crystal  space group  method  hole effective mass m_h* [m₀]
LiBiSe2  C2/c  ML-r2SCAN+rVV10  0.26
IrRu₂ReSi₆  Pbcn  ML-r2SCAN meta-GGA  0.5
ScK₂RbSe₃  P2/m  ML-r2SCAN+rVV10  3
SnMnF₆  Fm3̄m  ML-r2SCAN+U  3.1
WNiDyNaO₆  Cc  ML-r2SCAN+U  5
Na2Mg2In2I9Cl3  I222  ML-r2SCAN+rVV10  2.7
Li₂CrO₄ (lithium chromate)  Cmcm  ML-r2SCAN meta-GGA  2.8
AgScTe₂  P4̄2₁m  ML-r2SCAN+rVV10  0.4
SbSCl (antimony sulfochloride)  Pnma  ML-r2SCAN+rVV10  1.2
Ga₂GeO₅  Pnnm  ML-r2SCAN meta-GGA  5
Tl₅FrBr₆  C2/m  ML-r2SCAN+rVV10  0.8
Ir₂La₅O₁₂  C2/m  ML-r2SCAN meta-GGA  8
Mg3SnF8  R-3m  ML-r2SCAN+rVV10  2.7
GaCl₃ (gallium(III) chloride)  C2/m  ML-r2SCAN+U+rVV10  4
Cu₂CrGdCaO₈  Cc  ML-r2SCAN+U  3
Ru₂SrBa₃O₉  C2/c  ML-r2SCAN meta-GGA  9
NaLaSeS  P-1  ML-r2SCAN+rVV10  1.6
RbTlS5  Cm  ML-r2SCAN+rVV10  1.7
SnHfCo₂O₆  R3  ML-r2SCAN+U  7
TiCaBaO₄  P2₁/m  ML-r2SCAN meta-GGA  4
RbYCdSe3  Cmcm  ML-r2SCAN+rVV10  0.8
TaV2O6  Amm2  ML-r2SCAN+U  3.2
NaK₂B₆Sb₁₈As₉H₆  P2₁/c  ML-r2SCAN+rVV10  0.7
NiCuO₂  C2/m  ML-r2SCAN+U  1.9
Li3AlF6  Pna21  ML-r2SCAN meta-GGA  14
Rb₃HTe  Pm3̄m  ML-r2SCAN meta-GGA  1.5
PdSn₃Mg₈C₄O₂₄  P1̄  ML-r2SCAN meta-GGA  15
Y4TeH4S3  P63/mmc  ML-r2SCAN meta-GGA  0.5
Sr₄N₂FCl  R3̄m  ML-r2SCAN+rVV10  13
Zn4Cu2O3F6  Pm  ML-r2SCAN meta-GGA  3.1
LaZnB₅O₁₀ (lanthanum zinc pentaborate)  P2₁/c  ML-r2SCAN meta-GGA  11
CuFeC₂O₆  P2₁/c  ML-r2SCAN+U  9